## triclinic C18H24CuN2O12 in No. 2
ML-HSE06 hybrid DFT results
predicted E_gap: 3.76 eV

## KLiLaNbO5 in P4/nmm
ML-HSE06 hybrid DFT results
predicted E_gap: 4.80 eV

## monoclinic Ga4Na3CsTe6 in No. 12
ML-HSE06 hybrid DFT results
predicted E_gap: 1.68 eV

## trigonal NiSiF6 in No. 163
ML-HSE06 hybrid DFT results
predicted E_gap: 6.68 eV

## LaIn2GaS6 in I41/amd
ML-HSE06 hybrid DFT results
predicted E_gap: 2.48 eV

## Rb2KTaSe4 in I-42m
ML-HSE06 hybrid DFT results
predicted E_gap: 2.92 eV

## Sr2BrCl3 in R-3m
ML-HSE06 hybrid DFT results
predicted E_gap: 6.25 eV

## monoclinic NaZn3H2As3O12 in No. 15
ML-HSE06 hybrid DFT results
predicted E_gap: 4.69 eV

## Ag3In(AsO4)2 in C2/m
ML-HSE06 hybrid DFT results
predicted E_gap: 2.04 eV

## Ag2In2Te3S in C2
ML-HSE06+D3 results
predicted E_gap: 1.13 eV

## Pt6HfO8 in Fm-3m
ML-G0W0 with spin-orbit coupling results
predicted E_gap: 1.26 eV

## monoclinic CrGaF6 in No. 12
ML-HSE06 hybrid DFT results
predicted E_gap: 5.53 eV